A fitted model's guesses for real and hypothetical materials (not first-principles results)

* hexagonal Rh4Ni7CuAl12Ti12 [P-62m]: ML-DFT (r2SCAN) interband ε2 (1.5 eV) 36.4
* orthorhombic SnGaAu2 [Pmmn]: ML-DFT (r2SCAN) least unscreened plasma energy over polarisations 6.10 eV